Estimates, from a fitted model

For each compound: ML-estimated Debye temperature [K]; ML-estimated volume per atom [Å³]; ML-estimated melting point [K]; ML-estimated thermal conductivity κ [W/(cm K)]; ML-estimated bulk modulus [GPa]
Cu2.74Ag0.26SbSe4 | 230 23 855 0.0174 61
PuNi3-type YIr3 | 199 17.3 2185 0.108 206
Na3Cr2SbO6 | 506 11.4 1522 0.0267 102
Nd(InSe2)3 | 206 26 1254 0.0065 50
Ir0.83Re0.17 (Fm-3m) | 421 14.1 2759 0.90 360
NdAl9P8 | 443 21 1678 0.061 81
Nb2.76Hf0.24B2 | 607 12.7 2878 0.61 243
Zn2SO | 367 15.6 1780 0.094 102
Mn2.95Ga0.79Si0.21 | 400 13.4 1345 0.068 100
WAs | 368 16.1 1865 0.108 197
Cu4Er3P4 | 333 16.7 1792 0.064 102
Ba3Ta1.2Nb0.8ZnO9 | 366 13.7 2054 0.0218 145
C4H7O8As | 277 10.2 373 0.0194 13.7